Estimates, from a fitted model

# ML-estimated band-gap energy [eV]; ML-estimated bulk modulus B [GPa]; ML-estimated volume per atom [Å³]; ML-estimated total thermal conductivity [W/m·K]; ML-estimated Young's modulus [GPa]
KGeAuSe3 1.9 18.1 27.7 0.58 25
MgZnTe2 2.7 43.3 30.5 4.35 44
LiAs0.9P0.1Se2 1.3 26.1 22.1 1.18 35
Mg0.04Zn0.96S [F-43m] 3.7 76 19.87 10.6 90
Cs3Mo3PO13 3.1 29.7 17.96 1.16 37
CoTa0.6Hf1.4O5.85N0.1 2.6 181 11.47 2.40 220
ScCu0.75Cd0.25Ca0.01O2 [R-3m] 3.4 144 12.95 4.19 130
Sr2TiAl4S10 2.6 38.8 22.6 1.02 55